At the ML-r²SCAN+rVV10 with HSE06 band edges level, the Zn(0001)/WO₃(−101) interface shows an n-type SBH of 0.11 eV.
At the ML-r²SCAN level, MgBe8C3N2 (P-3m1) shows a low-frequency dielectric constant of 14.9.
According to ML-r²SCAN+rVV10, orthorhombic PdGe(011) on top of monoclinic Nb₂O₅(100) (remark: this method failed a lab check) has a work of separation (WoS) of 0.68 J/m².
At the ML-r²SCAN level, (Ti,Cs)Ox-inserted amorphous SiO₂/HfO₂ (inserted cations: 75% Ti, 25% Cs) (remark: a learned potential made the glass; this method failed a lab check; the HfO2 is largely crystalline) shows a threshold voltage shift ΔVth of -0.651 V.
At the ML-HSE06 level, LiHgSi3B3O12 (P42/nnm) shows a high-frequency dielectric constant of 2.76.
According to ML-HSE06, CaMg₁₅V₁₆O₄₈ (P1) has a predicted band gap Eg of 2.20 eV.
According to ML-r²SCAN+rVV10, SnF₄ in bilayer form (remark: this method failed a lab check) has a reversible work of separation per unit interface area of 0.472 J/m².
According to ML-r²SCAN, a single tellurium impurity atom in alpha-W has an E_sol relative to the pure solute element of 3.34 eV.